formula  space group  case  functional  remark  result
cubic CdS (100) on a tetragonal Ba2ZrO4 (001) substrate  -  -  ML-r2SCAN+rVV10 with HSE06 band edges  -  valence band discontinuity ΔEv (positive if higher in CdS) 0.50 eV
MnFeNi4Ba2  P4/mmm  neutral Fe vacancy, Fe-rich  ML-r2SCAN meta-GGA  -  E_f 1.03 eV
SrPt2Sn2  I4/mmm, No. 139  -  ML-r2SCAN meta-GGA  -  predicted electronic band gap 0.00 eV
orthorhombic CdP2 (100) on a tetragonal AlInP2 (100) [zincblende (110)] substrate  -  -  ML-r2SCAN+rVV10 with HSE06 band edges  -  valence band discontinuity ΔEv (positive if higher in CdP2) 0.08 eV
film of oP10-CrB4 (001) on trigonal SnS2 (0001)  -  -  ML-r2SCAN+rVV10 with HSE06 band edges  this method failed a lab check  barrier height ΦBn 0.64 eV
Bi2Te4O11  C2/c, No. 15  -  ML-r2SCAN meta-GGA  -  effective mass (holes) 2.88 m₀
LiTlPF7  Pa-3, No. 205  -  ML-r2SCAN meta-GGA  -  formation energy -2.83 eV per atom
SrZnNiF6  P-31c, No. 163  -  ML-r2SCAN+U  -  average electron effective mass 9.2 m₀
Sr3Cd2Ga2As2O13  C2/c, No. 15  -  ML-HSE06 hybrid DFT  -  predicted electronic band gap 3.65 eV
GdPdIn  P-62m, No. 189  -  ML-r2SCAN meta-GGA  -  modulus of rigidity (G) 30.1 GPa
tetragonal BaSe3 (100) on a cubic MgAl2O4 (110) substrate, fit 2  -  -  ML-r2SCAN+rVV10 with HSE06 band edges  -  valence band discontinuity ΔEv (positive if higher in BaSe3) 2.61 eV
Sr3Mg2Cu2As4  P-3m1  Li on Sr's site  ML-r2SCAN with HSE06 band edges  further charges may be stable  (0/−) level relative to the valence band maximum 0.02 eV
amorphous ZrO2/Mg3Be interface  -  -  ML-r2SCAN meta-GGA  a learned potential made the glass; this method failed a lab check  metal gate effective work function 3.55 eV
Sr2ScNbO6  P21/c  -  ML-r2SCAN meta-GGA  -  ε∞ 4.50
AgZn2ScSe4  I-42m, No. 121  Sc vacancy  ML-HSE06 hybrid DFT  further charges may be stable  (0/−) level relative to the valence band maximum 0.92 eV
YCuO2  P63/mmc, No. 194  C substituting for O  ML-r2SCAN with HSE06 band edges  further charges may be stable  (0/−) level relative to the valence band maximum 2.15 eV
amorphous SiO2/HfO2 with an oxide layer of 50% Ba and 50% Tl  -  -  ML-r2SCAN meta-GGA  a learned potential made the glass; this method failed a lab check; the HfO2 is largely crystalline  Vth shift -1.284 V
Cr2AgAu9  P4/mmm, No. 123  (210)-oriented surface  ML-r2SCAN meta-GGA  -  surface energy σ 1.11 J/m^2
Zr22.4La16.6Y2.5O29.3N29.3 glass  -  -  ML-r2SCAN with HSE06's shift  a learned potential made the glass; this method failed a lab check  predicted band gap energy by the Tauc method 2.97 eV
Ra2Sb2Te5  P21/c  (101) surface  ML-r2SCAN meta-GGA  -  E_vac − E_VBM 4.56 eV
wolframite-type InNbO4 (010) with a cubic Cu3TaS4 (110) overlayer  -  -  ML-r2SCAN+rVV10  this method failed a lab check  interfacial work of separation 0.79 J/m^2
HgxMg1−xSe (x = 0.125)/InAs heterojunction grown on GaSb(001)  -  -  ML-HSE06 + SOC  this method failed a lab check  conduction band discontinuity ΔEc (positive if higher in InAs) -0.94 eV
amorphous ZrO2/SrAg interface  -  -  ML-r2SCAN meta-GGA  a learned potential made the glass  unrelaxed work of adhesion 2.42 J/m^2
stack with a mixed oxide of rubidium (75%) and dysprosium (25%) between amorphous SiO2 and amorphous HfO2  -  -  ML-r2SCAN meta-GGA  a learned potential made the glass; this method failed a lab check; the HfO2 is largely crystalline  Vth shift -1.717 V
Zr5Pb3 on SiGe(001)  -  -  ML-r2SCAN with HSE06 band edges  this method failed a lab check  barrier height ΦBn 0.50 eV
amorphous HfO2/ReAl interface  -  -  ML-r2SCAN meta-GGA  a learned potential made the glass  unrelaxed work of adhesion 2.39 J/m^2
Rb10Br2Cl2O3  C2/c, No. 15  -  ML-r2SCAN+rVV10  -  average electron effective mass 0.43 m₀
Au5IrAs3  Amm2, No. 38  (120)-oriented surface  ML-BEEF-vdW, on RPBE's structures  -  E_ads(S) from BEEF-vdW -0.57 eV
CaAgSi2  Pnma, No. 62  -  ML-GGA-PBEsol  -  modulus of rigidity (G) 43.6 GPa
film of cubic NdSe (100) on orthorhombic TlF3 (101)  -  -  ML-r2SCAN+rVV10 with HSE06 band edges  this method failed a lab check; 4f levels left out  barrier height ΦBn -0.72 eV
Ge with an amorphous Ge0.9Al0.1O1.95 overlayer  -  -  ML-r2SCAN with hybrid band edges  a learned potential made the glass; this method failed a lab check  conduction band offset (Ge0.9Al0.1O1.95 relative to Ge) 1.53 eV
MgCu  Pmma, No. 51  (011)-oriented surface  ML-r2SCAN meta-GGA  -  work function φ 3.64 eV